ML-r2SCAN+rVV10 predicts that P63/mmc Ti2AlN(0001) on P42/mnm RuO2(110) (remark: this method failed a lab check) has a work of interfacial separation of 6.17 J/m2.
ML-r2SCAN+rVV10 gives hexagonal La(0001) on a NiTiO3(10-11) substrate (remark: this method failed a lab check) a work of interfacial separation of 2.80 J/m2.